Estimates from a network trained on simulations (not first-principles results):

We ran ML-r2SCAN on ordered Hf0.5Zr0.5Se [P4/m] and found that its interband part of Im ε(ω) at a photon energy of 1.5 eV is 17.5.
We ran ML-r2SCAN on SrPdZn6 [P4/mmm] and found that its interband part of Im ε(ω) at a photon energy of 1.5 eV is 24.9.
When Sr2Zn3Mg4In [P-4m2] is calculated with ML-r2SCAN, the interband part of Im ε(ω) at a photon energy of 1.5 eV is 14.8.
When Ba2Ag3Fe4Ga [P-4m2] is calculated with ML-r2SCAN, the interband part of Im ε(ω) at a photon energy of 1.5 eV is 21.4.
When CaMnHgGe2AsPd2 [P-6m2] is calculated with ML-r2SCAN, the interband part of Im ε(ω) at a photon energy of 1.5 eV is 20.6.
We ran ML-r2SCAN on Y5Mg5B8 [Cmmm] and found that its interband part of Im ε(ω) at a photon energy of 1.5 eV is 18.5.
We ran ML-r2SCAN on Pt12Sn3Ti [P4/mmm] and found that its interband part of Im ε(ω) at a photon energy of 1.5 eV is 35.9.
When Mg2MoGa3 [Cmcm] is calculated with ML-r2SCAN, the interband part of Im ε(ω) at a photon energy of 1.5 eV is 15.5.
When TiMg5Pd6 [Immm] is calculated with ML-r2SCAN, the interband part of Im ε(ω) at a photon energy of 1.5 eV is 22.9.
When MnRhSi [P-62m] is calculated with ML-r2SCAN, the interband part of Im ε(ω) at a photon energy of 1.5 eV is 22.4.
When ThCu2S [R-3m] is calculated with ML-r2SCAN, the interband part of Im ε(ω) at a photon energy of 1.5 eV is 19.5.
We ran ML-r2SCAN on SrCaInGe [F-43m] and found that its interband part of Im ε(ω) at a photon energy of 1.5 eV is 17.1.